Values estimated by a neural network for materials that may not exist (not simulated directly):

When O7RaSc4 in C2/c is calculated with ML-DFT (r2SCAN), the κ_L (avg., isotopically pure, 300 K, r2SCAN-BTE) is 4.0 W m-1 K-1.
We ran ML-DFT (r2SCAN) on In5S12Y3 in Ia-3d and found that its κ_L (avg., isotopically pure, 300 K, r2SCAN-BTE) is 1.31 W m-1 K-1.
We ran ML-r²SCAN+rVV10 on CuGaSi2As4 in I-4 (temperature: 300) and found that its κ_L (avg., isotopically pure, 300 K, r2SCAN-BTE) is 28.7 W m-1 K-1.
When CoInO3 in R-3 (temp. 300 K) is calculated with ML-r²SCAN+U, the isotopically pure κ_ph is 17.3 W m-1 K-1.
We ran ML-r²SCAN+U on As3KMgO9 in R3 (temp. 300 K) and found that its isotopically pure κ_ph is 2.42 W m-1 K-1.
When C14H14N8NiO2 in P-1 is calculated with ML-DFT (r2SCAN), the κ_L (avg., isotopically pure, 300 K, r2SCAN-BTE) is 1.98 W m-1 K-1.
We ran ML-r²SCAN+rVV10 on CdS4Tm2 thiospinel and found that its κ_L (avg., isotopically pure, 300 K, r2SCAN-BTE) is 6.4 W m-1 K-1.
When BiO6ScTe in P312 (temperature: 300) is calculated with ML-DFT (r2SCAN), the κ_L (avg., isotopically pure, 300 K, r2SCAN-BTE) is 3.9 W m-1 K-1.
When AgAsHg2S4 in I-42m (temp. 300 K) is calculated with ML-r²SCAN+rVV10, the isotopically pure κ_ph is 0.278 W m-1 K-1.
When HgMg2Te3 in Imm2 (temperature: 300) is calculated with ML-DFT (r2SCAN), the κ_L (avg., isotopically pure, 300 K, r2SCAN-BTE) is 1.76 W m-1 K-1.
When Ag2Al2SeTe3 in C2 is calculated with ML-DFT (r2SCAN), the κ_L (avg., isotopically pure, 300 K, r2SCAN-BTE) is 1.12 W m-1 K-1.
We ran ML-r²SCAN+U on Bi5O12Y3 in I213 (temp. 300 K) and found that its isotopically pure κ_ph is 1.16 W m-1 K-1.
When AgGaIn2Na2S3Te3 in C2/c (temperature: 300) is calculated with ML-DFT (r2SCAN), the κ_L (avg., isotopically pure, 300 K, r2SCAN-BTE) is 0.44 W m-1 K-1.
When MgO6Pt3 in Cmmm (temp. 300 K) is calculated with ML-DFT (r2SCAN), the isotopically pure κ_ph is 32.1 W m-1 K-1.
We ran ML-r²SCAN+rVV10 on Cs7S3Sc8Se14Tm in P-1 and found that its κ_L (avg., isotopically pure, 300 K, r2SCAN-BTE) is 1.26 W m-1 K-1.
We ran ML-DFT (r2SCAN) on As4Ge3Na2P2 in R-3 (temp. 300 K) and found that its isotopically pure κ_ph is 1.36 W m-1 K-1.
We ran ML-DFT (r2SCAN) on Na4MnN3 in C2/c and found that its κ_L (avg., isotopically pure, 300 K, r2SCAN-BTE) is 2.36 W m-1 K-1.
When Ba8Cd3Se20Zn9 in P2/m is calculated with ML-DFT (r2SCAN), the κ_L (avg., isotopically pure, 300 K, r2SCAN-BTE) is 0.70 W m-1 K-1.
We ran ML-r²SCAN+rVV10 on HfPb3Se8Sr3 in P1 and found that its κ_L (avg., isotopically pure, 300 K, r2SCAN-BTE) is 0.89 W m-1 K-1.
We ran ML-r²SCAN+rVV10 on Cl2CuRb in R-3m and found that its κ_L (avg., isotopically pure, 300 K, r2SCAN-BTE) is 1.12 W m-1 K-1.
When C2LaN4Na in Aea2 (temp. 300 K) is calculated with ML-DFT (r2SCAN), the isotopically pure κ_ph is 2.43 W m-1 K-1.
When Ba2F2Se in I4/mmm (temp. 300 K) is calculated with ML-r²SCAN+rVV10, the isotopically pure κ_ph is 4.2 W m-1 K-1.
When MgSiP2 (magnesium silicon diphosphide) in I-42d (temperature: 300) is calculated with ML-r²SCAN+rVV10, the κ_L (avg., isotopically pure, 300 K, r2SCAN-BTE) is 26.5 W m-1 K-1.
When Ba4PtS3 in Pm-3m is calculated with ML-r²SCAN+rVV10, the κ_L (avg., isotopically pure, 300 K, r2SCAN-BTE) is 3.9 W m-1 K-1.
We ran ML-DFT (r2SCAN) on AsBa2O6Sc in Fm-3m (temp. 300 K) and found that its isotopically pure κ_ph is 10.0 W m-1 K-1.
When Ag2PO3F in C2/c (at 300 K) is calculated with ML-DFT (r2SCAN), the isotopically pure κ_ph is 0.71 W m-1 K-1.
We ran ML-DFT (r2SCAN) on Ag2CdSiTe2Se2 in Fmm2 (at 300 K) and found that its isotopically pure κ_ph is 0.57 W m-1 K-1.
We ran ML-r²SCAN+rVV10 on Al2O11Si4 in P-1 and found that its κ_L (avg., isotopically pure, 300 K, r2SCAN-BTE) is 8.2 W m-1 K-1.
When Li7AlNb2O10 in P-4m2 (at 300 K) is calculated with ML-DFT (r2SCAN), the isotopically pure κ_ph is 5.8 W m-1 K-1.
We ran ML-DFT (r2SCAN) on BiK2O2Te2Y in P-3m1 and found that its κ_L (avg., isotopically pure, 300 K, r2SCAN-BTE) is 2.00 W m-1 K-1.
When CdCrS2 in I-42d (temperature: 300) is calculated with ML-DFT (r2SCAN), the κ_L (avg., isotopically pure, 300 K, r2SCAN-BTE) is 3.9 W m-1 K-1.
We ran ML-DFT (r2SCAN) on KMgSb2 in Pca21 and found that its κ_L (avg., isotopically pure, 300 K, r2SCAN-BTE) is 0.87 W m-1 K-1.